crystal & space group & case & functional & remark & result \\
\hline
C1 Co3 Mn3 & P1 & neutral Mn monovacancy, Mn-rich & ML-r2SCAN & - & formation energy E$_f$ 1.60 eV \\
amorphous Mg$_{22.7}$Si$_{19.3}$O$_{51}$N$_7$ & - & - & ML-r2SCAN & a learned potential made the glass & estimated band gap E$_g$ including band-tail states 3.53 eV \\
Hf2 Mg1 N1 Zr1 & P4/mmm & neutral N monovacancy, N-rich & ML-r2SCAN & - & formation energy E$_f$ 4.26 eV \\
MoO3 & P212121 & (010) surface, from the bulk band edges & ML-HSE06 & - & ionization potential (IP) 9.34 eV \\
Ce1 Cu2 S4 Tl2 & C2/m & - & ML-r2SCAN & - & E$_{form}$ -0.98 eV atom⁻¹ \\
TmIr3B2 & P6/mmm & neutral Tm vacancy, Tm-rich & ML-r2SCAN & - & formation energy E$_f$ 3.80 eV \\
Sr4In2GeBi6Au3 & Pmm2 & - & ML-r2SCAN+rVV10 & - & K$_0$ 47.9 GPa \\
RhTi2Se6 & C2/m & (001) surface & ML-r2SCAN+rVV10 & - & work function Φ 5.87 eV \\